Estimated by a model fitted to DFT

ML-estimated HSE06 run on 4H-SiC in P6₃mc, substitutional Al impurity at the Si site complexed with a substitutional In impurity at the C site (AlSi–InC) finished: pair binding energy (positive if bound) for (Al_Si-In_C)¹⁻ from Al_Si¹⁻ + In_C⁰ = 0.27 eV
surrogate HSE06 run on 2H-AlN, substitutional C impurity at the N site complexed with Co at an interstitial site (C_N–Coᵢ) finished: pair binding energy (positive if bound) for (C_N-Coᵢ)¹⁻ from C_N¹⁻ + Coᵢ⁰ = 0.5 eV
ML-HSE06 run on 2H-MoS₂ in P6₃/mmc, substitutional Sc impurity at the Mo site complexed with a S monovacancy (ScMo–VS) finished: pair binding energy (positive if bound) for Fermi energy at the valence band edge = 0.49 eV
estimated HSE06 run on monoclinic HfO₂ in P2₁/c, Mn at an interstitial site complexed with an O self-interstitial (Mnᵢ–Oᵢ) finished: pair binding energy (positive if bound) for (Mnᵢ-Oᵢ)²⁻ from Mnᵢ⁰ + Oᵢ²⁻ = 0.33 eV
estimated HSE06 run on alpha-quartz SiO₂, H at an interstitial site complexed with Na at an interstitial site (Hᵢ–Naᵢ) finished: pair binding energy (positive if bound) for Fermi energy at mid-gap = -0.71 eV
estimated HSE06 run on wurtzite ZnO in P63mc, Te on O's site next to interstitial H finished: pair binding energy (positive if bound) for neutral pair from neutral constituents = 0.17 eV
ML-HSE06 run on α-GaN, Li at an interstitial site complexed with Mn at an interstitial site (Liᵢ–Mnᵢ) finished: pair binding energy (positive if bound) for (Liᵢ-Mnᵢ)²⁺ from Liᵢ¹⁺ + Mnᵢ¹⁺ = -0.14 eV
estimated HSE06 run on α-Al₂O₃, substitutional C impurity at the Al site complexed with a substitutional Ni impurity at the Al site (CAl–NiAl) finished: pair binding energy (positive if bound) for Fermi energy at mid-gap = 1.18 eV